* amorphous SiO2-TiO2-Y2O3 (molar ratio 88.8:9.2:2): ML-r²SCAN+rVV10 (remark: a learned potential made the glass) average bond length d_avg 1.67 Å
* amorphous W62Si20Mg18 oxide: ML-r²SCAN+rVV10 (remark: a learned potential made the glass) average bond length d_avg 1.84 Å
* amorphous C55Si29O12H4 at 2.317 g/cm³: ML-r²SCAN+rVV10 (remark: a learned potential made the glass) average bond length d_avg 1.73 Å
* amorphous SiO2-TiO2-MgO (molar ratio 70:20:10): ML-r²SCAN+rVV10 (remark: a learned potential made the glass) average bond length d_avg 1.72 Å
* amorphous Si60Zr20P11C9 (mass density 2.537 g cm⁻³): ML-r²SCAN+rVV10 (remark: a learned potential made the glass) average bond length d_avg 2.28 Å
* amorphous Ga2O3-P2O5-SiO2 (molar ratio 42.1:33.3:24.6): ML-r²SCAN+rVV10 (remark: a learned potential made the glass) average bond length d_avg 1.72 Å
* amorphous MgO-SnO2 (molar ratio 53:47): ML-r²SCAN+rVV10 (remark: a learned potential made the glass) average bond length d_avg 2.05 Å
* amorphous Hf0.83Nb0.17O0.96N0.75: ML-r²SCAN+rVV10 (remark: a learned potential made the glass) average bond length d_avg 2.13 Å